# Neural-network predictions for materials that may not exist (not calculations)

Q: What does ML-r2SCAN, quasi-harmonic to first order give for La4InSnN in Cmcm?
A: The mean linear thermal expansion at 300 K by r2SCAN is 10.9 10⁻⁶/K.

Q: What does ML-r2SCAN, quasi-harmonic to first order give for Ho in Fm-3m?
A: The mean linear thermal expansion at 300 K by r2SCAN is 9.1 10⁻⁶/K.